ML estimates for materials that may not exist (not first-principles results):

rhombohedral SrAs2S6 in R3 / ML-r²SCAN+rVV10 / elastic modulus (E): 17 GPa
rhombohedral Ta5Ti6Nb4Mo4 in R3m / ML-r²SCAN / elastic modulus (E): 151 GPa